an ML model of a dielectric-dependent hybrid + SOC predicts that the β-In0.5Al1.5O3/β-AlGa0.75In0.25O3 interface, strained to β-Al0.5In0.25Ga1.25O3 (−201) (remark: this method failed a lab check) has a valence-band offset (β-Al1.5In0.5O3 minus β-AlIn0.25Ga0.75O3) of 0.00 eV.
ML-r2SCAN gives a (100)-oriented In2CuY2 surface (#12) an electron work function of 3.14 eV.
ML-r2SCAN+rVV10 gives hexagonal Hf(0001) on top of tetragonal Bi2O2Se(112) (remark: this method failed a lab check) a work of separation of 3.48 J/m^2.
ML-r2SCAN predicts that dilute-limit Sn incorporation in Mn (#213) has an enthalpy of solution from the pure element of -0.06 eV.
ML-r2SCAN gives the Sr3Rh/a-HfSiO4 interface (remark: a learned potential made the glass) an unrelaxed work of separation of 2.31 J/m^2.
ML-r2SCAN predicts that the HfRh/In2AsP(110) interface has a γ_int of 0.19 J/m^2.
ML-r2SCAN gives Al3GaSr2 (#25) an estimated band gap Eg of 0.00 eV.
ML-r2SCAN predicts that Ti4GeN2S (#187) has an intraband plasma frequency of 4.16 eV.
ML-r2SCAN+rVV10 predicts that a-In–Se–S (37 at.% In, 47 at.% Se and 16 at.% S) (remark: a learned potential made the glass) has a Young's modulus E of 34.7 GPa.
ML-r2SCAN gives a-AlSiON (28.3 at.% Al, 10.5 at.% Si, 56.9 at.% O and 4.3 at.% N) (remark: a learned potential made the glass) a total dielectric constant (electronic + ionic) of 7.5.
ML-r2SCAN gives Ga19Sb15P4 (#146) a static dielectric constant κ of 15.6.
ML-HSE06 gives a-SiLaYON (31.4 at.% Si, 2.1 at.% La, 1.4 at.% Y, 59.2 at.% O and 5.9 at.% N) (remark: a learned potential made the glass) an estimated Eg (with band tails) of 5.05 eV.
ML-r2SCAN+rVV10 predicts that Fd-3m MgSc2S4(110) on P42/mnm MnO2(110) (remark: this method failed a lab check) has a work of separation of 1.16 J/m^2.
ML-r2SCAN gives dilute-limit As incorporation in Ru (#194) an enthalpy of solution from the pure element of 0.75 eV.
ML-r2SCAN gives PaBa2N3 (#12) an effective mass of electrons of 0.53 m_0.
ML-r2SCAN predicts that Nb5Co2Sb (I4/mcm) has an intraband plasma frequency of 2.24 eV.
ML-r2SCAN gives Cd24V15O64As (#160) an estimated band gap Eg of 3.05 eV.
ML-r2SCAN+rVV10 gives monolayer GaS on 1T-TaSe2 an unrelaxed work of separation W_sep of 0.26 J/m^2.
ML-HSE06 + SOC gives Al0.125Ga0.875As/Al0.5625Ga0.4375As on GaAs(001) (remark: this method failed a lab check) a valence-band offset (Al0.125Ga0.875As minus Al0.5625Ga0.4375As) of 0.26 eV.
ML-r2SCAN+U and HSE06 predicts that WCoLaNaO6 (#4) has a static dielectric constant κ of 19.8.
ML-r2SCAN+rVV10 predicts that InCdCsSb2 (#156) has a bulk modulus of 28.7 GPa.
ML-r2SCAN+rVV10 with HSE06 band edges gives a Pd(111) coating on K-terminated KMgF3(001) an electron barrier height of 5.92 eV.
ML-r2SCANh gives MnSrOS (#215) (remark: without LO-TO splitting) a maximum zone-center phonon frequency (no LO-TO splitting) of 522 cm^-1.
ML-r2SCAN+rVV10 gives AuBr3 (#19) an effective mass of electrons of 1.91 m_0.